Neural-network predictions for known or invented materials (not first-principles results):

[ML-r2SCAN] Ir2Si on AlGaSb2(001): specific interfacial energy = 0.49 J/m²
[ML-r²SCAN with HSE06's shift] amorphous silicon zirconium titanium oxide (Si₀.₆₁Zr₀.₂₃Ti₀.₁₆O₂) (remark: a learned potential made the glass; this method failed a lab check): predicted band gap energy by the Tauc method = 4.74 eV
[ML-r²SCAN+rVV10 with HSE06 band edges] Cs₂SnTe₃ (P2₁/c, No. 14), F incorporated on the Te sublattice (remark: further charges may be stable): E(+/0) - E_VBM = 0.85 eV
[ML-r2SCAN] Sc₂AlSn₂ (Immm, No. 71): unscreened plasma frequency = 4.07 eV
[ML-r2SCAN] Ba₃Pd₃Au (C2/m, No. 12): unscreened plasma frequency = 2.16 eV
[ML-r²SCAN+D3] amorphous Ge-Se-Te-As (31 at.% Se, 21 at.% Te and 17 at.% As, balance Ge) (remark: a learned potential made the glass): predicted electronic gap not counting tail states = 1.22 eV
[ML-HSE06] CsAc₂Ag₃O₅ (Cmcm, No. 63): predicted energy band gap = 2.97 eV
[ML-r²SCAN+rVV10] 1L-h-BN/VN(100) interface: unrelaxed work of separation W_sep = 0.41 J/m²
[ML-r2SCAN] Ca2ZnIn8 (P4/mmm): predicted energy band gap = 0.00 eV
[ML-r2SCAN] fcc In, dilute Pt solute: solution enthalpy referenced to the pure solute element = -0.54 eV
[an ML model of a dielectric-dependent hybrid+SOC] LaYO₃/La₀.₅Y₀.₅ScO₃ heterojunction (substrate: SrZr₀.₇₅Ge₀.₂₅O₃(001)) (remark: this method failed a lab check): conduction band discontinuity ΔEc (positive if higher in the second layer) = -0.63 eV
[ML-r²SCAN+rVV10] film of ZnGa₂O₄(100) on NbO₂(100) (remark: this method failed a lab check): work of separation per unit area = 2.22 J/m²
[an ML model of the study of adsorption in HSE06+D4 (starting from r²SCAN+rVV10's structures)] RbGaTe₂ (I4̄2d, No. 122), (110) surface plane: HSE06-D4 adsorption energy of CO = -0.30 eV
[ML-r²SCAN+rVV10] 1L-MoTe₂/Tl(0001) interface: unrelaxed work of separation W_sep = 0.48 J/m²
[ML-r2SCAN] AcBaH5 (R-3c): hole effective mass mp* = 0.50 m_0
[ML-r2SCAN] La₁₁Ta₃Ga₃SiTe₃ (P3̄m1, No. 164): unscreened plasma frequency = 1.82 eV